A fitted model's guesses:

Task: estimate the ML-r2SCAN+U shifted to the HSE06 gap result for MnCsO$_3$ (Cmcm, #63).
Answer: birefringence Δn at long wavelengths 0.117

Q: What does ML-r2SCAN+rVV10 shifted to the HSE06 gap give for BaGaAlS$_4$ (P4/nbm, #125)?
A: The birefringence Δn at long wavelengths is 0.096.